{"compound": "NpOs2Sn2", "space_group": "I4/mmm", "method": "ML-r2SCAN", "volume [Å³/atom]": 21.0}
{"compound": "La8SiGe7Pt24", "space_group": "I4mm, no. 107", "method": "ML-r2SCAN", "resistivity times mean free path along worst axis [×10⁻¹⁶ Ω m²]": 47.6}
{"compound": "K2Dy4VCrCu2O11", "space_group": "Cc", "method": "ML-HSE06", "reflectance below the gap": 0.111}
{"compound": "NaSr3Tl2In7Br4Cl12", "space_group": "P-1, no. 2", "method": "ML-r2SCAN+rVV10 shifted to the HSE06 gap", "onset of direct absorption at 1 per μm [eV]": 3.22}
{"compound": "ScPd2Ni", "space_group": "Fm-3m, no. 225", "method": "ML-r2SCAN", "permittivity at 633 nm (ε2)": 19.6}
{"compound": "Zr5Sc3MnZnIr2", "space_group": "P4/mmm, no. 123", "method": "ML-r2SCAN", "mean sound speed [km/s]": 2.67}
{"compound": "Ba2PtAuZn4", "space_group": "Cmcm, no. 63", "method": "ML-r2SCAN", "reflectance (650 nm) [%]": 61.8}
{"compound": "Sr2Pt4AgZn3", "space_group": "Amm2, no. 38", "method": "ML-r2SCAN", "reflectance (633 nm) [%]": 57.0}
{"compound": "MgPd4Ga3", "space_group": "R-3m, no. 166", "method": "ML-r2SCAN", "elastic constant (C12) [GPa]": 120}
{"compound": "Sr3Au3Ga", "space_group": "P4mm", "method": "ML-r2SCAN", "highest plasma frequency [eV]": 3.66}
{"compound": "TbSeI", "space_group": "Pmmn, no. 59", "method": "ML-r2SCAN+rVV10 shifted to the HSE06 gap", "direct absorption at 589 nm [per μm]": 0.0}
{"compound": "VNi9Ga2", "space_group": "P4/mmm", "method": "ML-r2SCAN", "elastic constant (C44) [GPa]": 141.3}
{"compound": "amorphous B0.4H0.33N0.27 (2.405 g/cc)", "method": "ML-r2SCAN+rVV10", "remark": "a learned potential made the glass", "mean bond length [Å]": 1.563}
{"compound": "K2In2Ga2P4O16(OH)2", "space_group": "P-1, no. 2", "method": "ML-r2SCAN", "volume [Å³/atom]": 12.2}
{"compound": "V3Zn2Al8", "space_group": "Cmmm", "method": "ML-r2SCAN", "interband ε2 (0.5 eV)": 42.7}
{"compound": "Y6Mg5Al3Ga6Cu6", "space_group": "P1, no. 1", "method": "ML-r2SCAN", "volume [Å³/atom]": 18.9}